Rough figures, taken from calculations and perturbed at random.

Based on approximate HSE06 hybrid DFT, the trap level E_t − E_v (2+/+) for a La_Hf-Li_i pair in monoclinic HfO2 (No. 14) is estimated at about 0.10 eV.
Our approximate HSE06 with spin–orbit coupling estimate of the segregation energy with respect to a bulk site for P for Si in plane 3 (site 4, with 4 Si as neighbours) at a contact of amorphous Ti0.50Si0.50 on Si, sample 26 is -0.2 eV.
Here the conduction band lineup (B4C measured from CaBr2) for a monoclinic B4C(010)/orthorhombic CaBr2(010) junction is given by approximate r²SCAN+rVV10 with HSE06 band edges as about 0.09 eV.
Method: approximate HSE06 with spin–orbit coupling; property: valence band lineup (InAs0.875Sb0.125 measured from In0.0625Al0.9375Sb); structure: InAs0.875Sb0.125/In0.0625Al0.9375Sb on AlSb(001); value: 0.01 eV.
In the approximate HSE06 with spin–orbit coupling description of Si0.15625Ge0.84375/Si0.46875Ge0.53125 on Si0.5Ge0.5(001), the conduction band lineup (Si0.46875Ge0.53125 measured from Si0.15625Ge0.84375) is about -0.2 eV.
The table lists the approximate r²SCAN with HSE06 band edges Schottky barrier Φ_n for the Si(110)/WIr3 interface (remark: this method failed its lab check) as 0.67 eV.
The pairing energy for neutral pair from neutral constituents (positive means attraction) obtained with approximate HSE06 hybrid DFT for a Hf_In-O_i pair in bixbyite In2O3 is 0.53 eV.
For S in a void of the film (site 1, with 3 Ti and 6 Si as neighbours) at a contact of amorphous Ti0.50Si0.50 on Si, wide sample 1, we find the approximate r²SCAN (VASP, unrelaxed) segregation energy with respect to a bulk site to be 2.34 eV.
Method: approximate PBE0; property: trap level E_t − E_v (2+/+); structure: a Ga_Al-V_N pair in AlN; value: about 1.15 eV.
Approximate HSE06 hybrid DFT puts the trap level E_t − E_v (2-/3-) for a P_Te-V_Zn pair in ZnTe (remark: P_Te–v_Zn can rearrange into a lower defect) at 1.54 eV.
Density functional theory with approximate PBE0 puts the pairing energy for (Lu_Hf–Zr_Hf)× from Lu_Hf× + Zr_Hf× (positive means attraction) for a Lu_Hf-Zr_Hf pair in baddeleyite-type HfO2 at -0.21 eV.
In the approximate r2SCAN meta-GGA description of C in place of As or P at the interface of In0.5Ga0.5As on InP(001) (0.72×10¹⁴ per cm²), the interface segregation energy with respect to a bulk-like site in In0.5Ga0.5As is 0.05 eV.
Q: What is the approximate dielectric-dependent hybrid with spin–orbit coupling conduction band lineup (β-Ga2O3 measured from β-Al1.5Ga0.5O3) for the β-Al1.5Ga0.5O3–β-Ga2O3 heterointerface on β-Al0.75Ga1.25O3(−201)? A: -1.49 eV.
Turning to β-AlGaO3/β-Al0.75Ga1.25O3 on β-Ga2O3(001) (remark: this method failed a lab check: barrier for holes), the approximate dielectric-dependent hybrid with spin–orbit coupling valence band lineup (β-AlGaO3 measured from β-Al0.75Ga1.25O3) amounts to about 0.0 eV.
The short answer is that the approximate r2SCAN meta-GGA migration barrier height along [0 0 1] for migration of the Ta_Ge–V_Ge pair in GeO2 (No. 136, rutile, q=-3) is about 4.2 eV.
